Properties predicted by machine learning for possibly hypothetical materials (not calculations).

Task: estimate the ML-r²SCAN+rVV10 result for Cr1 S2 Se4 V2 in Pc.
Answer: bulk modulus 41.3 GPa